Approximate values from a learned model for known or invented materials (not simulated directly):

We ran ML-r²SCAN+rVV10 on LiAgS (Cmme) (remark: without LO-TO splitting) and found that its highest-frequency Γ mode without LO–TO splitting is 396 cm-1.
When LiTi3N (Pm-3m) is calculated with ML-DFT-r2SCAN, the formation energy per atom is -0.73 eV/atom.
We ran ML-DFT-HSE06 on Mn3AsO6 (I4mm) and found that its predicted electronic band gap is 2.24 eV.
We ran ML-DFT-HSE06 on stannous oxalate(101) surface (C2/c) (from the bulk band edges) and found that its valence band maximum below the vacuum level is 6.91 eV.